According to ML-r2SCAN+rVV10, amorphous Zr38P35Ni27 oxide (remark: a learned potential made the glass) has a mass density of 4.13 g/cc.
At the ML-r2SCAN+rVV10 level, amorphous indium-zinc-arsenic-selenium (7 at.% In, 5 at.% Zn, 14 at.% As and 74 at.% Se) (remark: a learned potential made the glass) shows a mass density of 4.59 g/cc.
At the ML-DFT (r2SCAN) level, amorphous cobalt-zirconium-silicon (27 at.% Co, 11 at.% Zr and 62 at.% Si) (remark: a learned potential made the glass) shows a mass density of 5.50 g/cc.
According to ML-r2SCAN+rVV10, a-(Si0.55Te0.39Sn0.06)O2 (remark: a learned potential made the glass) has a mass density of 3.90 g/cc.
At the ML-r2SCAN+rVV10 level, amorphous Te62Nb28Zr10 oxide (remark: a learned potential made the glass) shows a mass density of 5.20 g/cc.
According to ML-r2SCAN+rVV10, amorphous arsenic-antimony-sulfur (46 at.% As, 31 at.% Sb and 23 at.% S) (remark: a learned potential made the glass) has a mass density of 4.86 g/cc.
At the ML-r2SCAN+rVV10 level, a-Hf-Na-O (cation ratio Hf:Na = 62:38) (remark: a learned potential made the glass) shows a mass density of 7.40 g/cc.
At the ML-r2SCAN+rVV10 level, a-Ga-Si-Ti-Sr-O (cation ratio Ga:Si:Ti:Sr = 28:29:21:22) (remark: a learned potential made the glass) shows a mass density of 3.77 g/cc.
At the ML-r2SCAN+rVV10 level, a-Sn-Li-Ga-O (cation ratio Sn:Li:Ga = 72:23:5) (remark: a learned potential made the glass) shows a mass density of 5.97 g/cc.
At the ML-r2SCAN+rVV10 level, a-Sn-Zn-Mg-O (cation ratio Sn:Zn:Mg = 57:34:9) (remark: a learned potential made the glass) shows a mass density of 6.14 g/cc.
According to ML-r2SCAN+rVV10, a-P-Si-Hf-O (cation ratio P:Si:Hf = 57:32:11) (remark: a learned potential made the glass) has a mass density of 2.95 g/cc.
According to ML-r2SCAN+rVV10, amorphous Zr/Ti/Hf-doped Al2O3 (8 cation % Zr, 5 cation % Ti and 3 cation % Hf) (remark: a learned potential made the glass) has a mass density of 3.72 g/cc.
At the ML-r2SCAN+rVV10 level, a-Al-B-Si-O (cation ratio Al:B:Si = 55:23:22) (remark: a learned potential made the glass) shows a mass density of 2.62 g/cc.
According to ML-r2SCAN+rVV10, a-Al-Zn-In-O (cation ratio Al:Zn:In = 60:38:2) (remark: a learned potential made the glass) has a mass density of 3.97 g/cc.
According to ML-r2SCAN+rVV10, a-In-Hf-O (cation ratio In:Hf = 65:35) (remark: a learned potential made the glass) has a mass density of 7.81 g/cc.
According to ML-DFT (r2SCAN), titanium-tantalum-calcium-zirconium metallic glass (30 at.% Ti, 25 at.% Ta, 24 at.% Ca and 21 at.% Zr) (remark: a learned potential made the glass) has a mass density of 6.04 g/cc.